Approximate values: calculated results with some random noise added.

Density functional theory with approximate r²SCAN with HSE06 band edges puts the electron barrier for Pd/BP (001) (remark: this method failed a lab check: a barrier's change between two contacts on one III–V crystal; this method failed a lab check: a barrier's change between two nitrides or other such compounds on Si or Ge) at 1.76 eV.
Q: What is the approximate r²SCAN with HSE06 band edges electron barrier for LuSi on SiGe(001)? A: about 0.11 eV.
Approximate r²SCAN with hybrid band edges | the interface between a-Nb$_{0.8}$Y$_{0.2}$O$_{2.3}$ and 4H-SiC (remark: a learned potential made the glass; this method failed a lab check: barrier for electrons) | electron barrier | 0.19 eV
For TaSi$_2$/Si (110), with interfacial P (remark: this method failed its lab check), we find the approximate r²SCAN with HSE06 band edges electron barrier to be about 0.6 eV.
If approximate r²SCAN+rVV10 with HSE06 band edges is used for Pm-3m TiIr$_3$ (110) on a Fd-3m MgAl$_2$O$_4$ (110) substrate (remark: this method failed a lab check: a barrier's change between two metals on one substrate), the resulting electron barrier is about 3.8 eV.
For Ni (111)/KMgF$_3$ (110) (cubic perovskite type), the electron barrier expected from approximate r²SCAN+rVV10 with HSE06 band edges is 3.25 eV.
Note on amorphous Si0.5Sn0.5O1.71N0.19 on GaN (remark: a learned potential made the glass; this method failed a lab check: barrier for electrons): electron barrier with approximate r²SCAN with hybrid band edges is 0.76 eV.
According to approximate r²SCAN+rVV10 with HSE06 band edges, the electron barrier for P-6m2 WN(0001) on I-42d CuPN2(110) (remark: this method failed a lab check: a barrier's change between two metals on one substrate) equals 1.60 eV.
Within the approximate r²SCAN+rVV10 with HSE06 band edges approximation, the electron barrier for P4/mmm TiAl(101) on Cm AlGa3N4(010) [wurtzite (11-20)] (remark: this method failed a lab check: a barrier's change between two metals on one substrate) takes the value 1.0 eV.
Q: What is the approximate r²SCAN with HSE06 band edges electron barrier for NiGe/AlGaN$_2$ (0001) (remark: this method failed its lab check)? A: about 1.1 eV.
Note on Ti$_3$Rh$_5$/GaN (0001) (remark: this method failed its lab check): electron barrier with approximate r²SCAN with HSE06 band edges is about 0.06 eV.
The electron barrier that approximate r²SCAN with HSE06 band edges assigns to NiGe/H-terminated diamond (110) (remark: this method failed its lab check) is about 4.8 eV.
At the approximate r²SCAN with hybrid band edges level, the electron barrier for amorphous TiO2 on InP (remark: a learned potential made the glass; this method failed its lab check) is about 1.06 eV.
Entry for La/CdTe (001) (remark: this method failed a lab check: a barrier's change between two contacts on one III–V crystal; this method failed a lab check: a barrier's change between two nitrides or other such compounds on Si or Ge): approximate r²SCAN with HSE06 band edges electron barrier = 0.2 eV.
